- Pd4SiSb(210) surface in Pnma: ML-r2SCAN meta-GGA γ_surf 1.04 J/m^2
- non-crystalline Ni79Ta10Al6Si5: ML-r2SCAN meta-GGA (remark: a learned potential made the glass) formation energy -0.18 eV atom⁻¹
- AgLiRh2S4 in I-4: ML-r2SCAN meta-GGA static k value 14.2
- Ni2SnO4 in Imma, O migration by the vacancy mechanism, charge: -2, path: the easiest: ML-r²SCAN on a learned potential's paths activation energy for migration 1.04 eV